compound & method & remark & unrelaxed work of separation [J m⁻²] \\
\hline
crystalline Mo$_{3}$TiN$_{4}$–a-ZrO$_{2}$ interface & ML-r2SCAN & a learned potential made the glass & 2.19 \\
AgHf–a-ZrO$_{2}$ interface & ML-r2SCAN & a learned potential made the glass & 2.68 \\
In$_{3}$Bi–a-Al$_{2}$O$_{3}$ interface & ML-r2SCAN & a learned potential made the glass & 0.38 \\
Au$_{3}$Ta–a-HfSiO$_{4}$ interface & ML-r2SCAN & a learned potential made the glass & 0.39 \\
MgTi–a-Al$_{2}$O$_{3}$ interface & ML-r2SCAN & a learned potential made the glass & 1.92 \\
crystalline CdC–a-ZrO$_{2}$ interface & ML-r2SCAN & a learned potential made the glass & 1.22 \\
largely disordered Zn$_{3}$Ti–a-Al$_{2}$O$_{3}$ interface, with 4.5 O/nm² at the interface & ML-r2SCAN & a learned potential made the glass & 2.79 \\
crystalline W3Ag on amorphous ZrO2 & ML-r2SCAN & a learned potential made the glass & 2.65 \\